formula; space group; functional; bulk modulus [GPa]
monoclinic La12TaSb3O28; #12; ML-r2SCAN; 134
cubic SrCa2Zn7In14; #225; ML-r2SCAN; 49.7
rhombohedral Sr3Y9Ge4Ir9Pt3; #160; ML-r2SCAN; 112
hexagonal Y2Ni2I; #194; ML-r2SCAN+D4; 60
HfMgIrPd2O9; P21; ML-r2SCAN; 195
trigonal NaSc4Sb4O2Ta; #164; ML-r2SCAN; 63
FeCo2CdSi2; Cmmm; ML-r2SCAN; 155
orthorhombic Nb2InB3; #63; ML-r2SCAN; 174
Co2NbVS4; P-6m2; ML-r2SCAN; 116
tetragonal LaTiIr2Al; #119; ML-r2SCAN; 141
MnHf; P4/mmm; ML-r2SCAN; 91
hexagonal ThMo3; #194; ML-r2SCAN; 164